Estimated by a model fitted to DFT

Fd-3m LaRh2(100) on Im-3m W(111) / ML-predicted r2SCAN+rVV10 / work of separation: 4.3 J/m²
L12 Ni<sub>3</sub>Si(110) on a CaF2-type NiSi<sub>2</sub>(111) substrate / ML-predicted r2SCAN+rVV10 / work of separation: 4.7 J/m²